Predictions of a model fitted to DFT for possibly hypothetical materials:

Ca₄Pt₃Au (P4/mmm), (2 1 0) surface plane; ML-DFT-r2SCAN; work function: 2.9 eV